ML-r²SCAN+rVV10 with HSE06 band edges predicts that α-BiTaO4(010) on top of hexagonal GaN(11-20) has a ΔE_v (film relative to the substrate) of -1.7 eV. ML-r²SCAN+rVV10 with HSE06 band edges gives monoclinic Te2O5(001) on top of hexagonal MoTe2(0001) a ΔE_v (film relative to the substrate) of -2.8 eV. ML-r²SCAN+rVV10 with HSE06 band edges gives half-Heusler HoNiSb(110) on top of tetragonal ZrO2(001) (remark: 4f levels left out) a ΔE_v (film relative to the substrate) of 4.5 eV. ML-r²SCAN+rVV10 with HSE06 band edges gives R3m InSe(0001) on Pnma SrIn2O4(101), fit 2 a ΔE_v (film relative to the substrate) of 1.3 eV. ML-r²SCAN+rVV10 with HSE06 band edges predicts that fluorite-type HgF2(110) on top of trigonal ZrS2(0001) has a ΔE_v (film relative to the substrate) of -0.8 eV. ML-r²SCAN+rVV10 with HSE06 band edges gives trigonal Tm2O2S(0001) on top of orthorhombic ZnGeN2(100) (remark: 4f levels left out) a ΔE_v (film relative to the substrate) of -0.2 eV. ML-r²SCAN+rVV10 with HSE06 band edges predicts that tetragonal AgAlS2(101) on top of rock-salt MgO(100) has a ΔE_v (film relative to the substrate) of 1.6 eV. ML-r²SCAN+rVV10 with HSE06 band edges gives orthorhombic Zn2SnO4(101) [spinel (111)] on top of rhombohedral LaAlO3(10-14), lattice match 2 a ΔE_v (film relative to the substrate) of 0.4 eV.